## rhombohedral NaRhWS6 [R3, rhombohedral]
ML-HSE06 results
predicted bandgap energy: 1.91 eV

## monoclinic Mg3PdO2(BiO3)2 [C2/m, monoclinic]
ML-HSE06 results
predicted bandgap energy: 2.30 eV

## LuZnGaSe4 [P2/m]
ML-HSE06 results
predicted bandgap energy: 1.58 eV

## monoclinic Y2TaO5 [Cm, monoclinic]
ML-HSE06 results
predicted bandgap energy: 1.52 eV

## Tl2CrTi2S6 [P-1]
ML-QSGW results
predicted bandgap energy: 1.32 eV

## Rb6LiAl2CuTe10 [P-1]
ML-HSE06 results
predicted bandgap energy: 1.52 eV

## orthorhombic ScIrSe3 [Pnma, orthorhombic]
ML-HSE06+D3 results
predicted bandgap energy: 1.39 eV

## Na2KTlBr4 [P-6c2]
ML-HSE06 results
predicted bandgap energy: 4.19 eV

## Ca3Cu2FeS9 [P-3m1]
ML-HSE06 results
predicted bandgap energy: 0.00 eV

## tetragonal ordered SnMo0.4W0.6N2 [P-42c, tetragonal]
ML-GW (G0W0@r2SCAN) results
predicted bandgap energy: 0.30 eV

## cubic Na4LaAs2 [Fd-3m, cubic]
ML-HSE06+D3 results
predicted bandgap energy: 0.00 eV

## orthorhombic Lu2TiO5 [Ama2, orthorhombic]
ML-HSE06 results
predicted bandgap energy: 4.87 eV

## monoclinic MgAl3Zn2Te8 [Pc, monoclinic]
ML-HSE06 results
predicted bandgap energy: 0.09 eV

## monoclinic Ce3S4 [C2/m, monoclinic]
ML-HSE06 results
predicted bandgap energy: 0.09 eV

## triclinic Bi3AsO7 [P-1, triclinic]
ML-GW (G0W0@r2SCAN) results
predicted bandgap energy: 3.79 eV

## tetragonal LaO(NO3) [P-421m, tetragonal]
ML-HSE06 results
predicted bandgap energy: 4.52 eV